Surrogate-model predictions

With ML-estimated HSE06 hybrid DFT, we obtain for Ga-site Mo next to Ga-site Si in monoclinic gallium oxide a binding energy E_b for (Mo_Ga-Si_Ga) (q = +2) from Mo_Ga (q = +1) + Si_Ga (q = +1) (positive means attraction) of -0.33 eV.
Calculations on N on Te's site next to interstitial F in zinc-blende CdTe (space group F-43m) with ML-estimated HSE06 hybrid DFT yield a binding energy E_b for Fermi energy at mid-gap (positive means attraction) of -0.2 eV.
Calculations on a Cu interstitial next to a Ni interstitial in 2H-tungsten diselenide (space group P63/mmc, #194) with estimated HSE06 hybrid DFT yield a binding energy E_b for neutral pair from neutral constituents (positive means attraction) of 0.16 eV.
With ML-HSE06 hybrid DFT, we obtain for Ta migration by the interstitial mechanism in HfZrO4 (space group Pc) (ordered ferroelectric, charge 0) a migration barrier of 1.86 eV.
Calculations on the Mn–vacancy pair moving on the Y sublattice in rhombohedral yttrium oxyfluoride (charge state -3) with surrogate r2SCAN meta-GGA yield a migration barrier of 2.79 eV.
With surrogate HSE06 hybrid DFT, we obtain for Zn-site Y next to a Ni interstitial in wurtzite zinc oxide a binding energy E_b for Fermi energy at mid-gap (positive means attraction) of -0.49 eV.
With ML-HSE06 hybrid DFT, we obtain for Ga-site Na next to N-site S in wurtzite gallium nitride (remark: shallow levels aren't counted) a transition level ε(0/-) measured from the VBM of 0.76 eV.
With ML-HSE06 hybrid DFT, we obtain for Be on Hf's site next to Lu on Hf's site in monoclinic HfO2 (space group P21/c) a binding energy E_b for neutral pair from neutral constituents (positive means attraction) of 1.33 eV.
With surrogate HSE06 hybrid DFT, we obtain for Mo on Si's site next to Sr on Hf's site in HfSiO4 (space group I41/amd) (remark: shallow levels aren't counted) a transition level ε(0/-) measured from the VBM of 3.73 eV.
With ML-estimated HSE06 hybrid DFT, we obtain for B-site Hf next to the N self-interstitial in h-boron nitride (space group P63/mmc, #194) (remark: shallow levels aren't counted) a transition level ε(-/2-) measured from the VBM of 4.18 eV.
With ML-HSE06 hybrid DFT, we obtain for a substitutional P dopant next to a Cr interstitial in diamond cubic silicon (space group Fd-3m, #227) a binding energy E_b for (P_Si-Cr_i) (q = +2) from P_Si (q = +1) + Cr_i (q = +1) (positive means attraction) of -0.44 eV.
Calculations on the Ca–vacancy pair moving on the Ti sublattice in rock-salt titanium nitride with ML-predicted r2SCAN meta-GGA yield a migration barrier of 3.69 eV.
With ML-estimated HSE06 hybrid DFT, we obtain for a substitutional Y dopant next to a substitutional Y dopant in germanium-I (remark: shallow levels aren't counted) a transition level ε(0/-) measured from the VBM of 0.24 eV.
Calculations on Si on In's site next to interstitial Be in zinc-blende InP (space group F-43m) with surrogate HSE06 hybrid DFT yield a binding energy E_b for (Si_In-Be_i) (q = +3) from Si_In (q = +1) + Be_i (q = +2) (positive means attraction) of -0.59 eV.
With ML-r2SCAN meta-GGA, we obtain for Br interstitial migration in zinc-blende boron arsenide (charge state -1) a migration barrier of 1.48 eV.
With ML-estimated HSE06 hybrid DFT, we obtain for Si-site Ca next to a Na interstitial in Si2N2O (disilicon dinitride oxide) (space group Cmc21, #36) (remark: shallow levels aren't counted) a transition level ε(0/-) measured from the VBM of 1.65 eV.